A fitted model's guesses for real and hypothetical materials (not first-principles results).

Crystal; Symmetry; Case; Theory; Result
Ca3AlC4; Immm; (1 0 0) slab; ML-r²SCAN; work function 2.70 eV
interface between CuTe and InAlAs2(001); -; -; ML-r²SCAN; interface energy 0.44 J/m²
Hf4VZn3; P4/mmm; -; ML-r²SCAN+D4; bulk modulus 122 GPa
SrGaTe2; R-3m; -; ML-HSE; predicted band gap 0.00 eV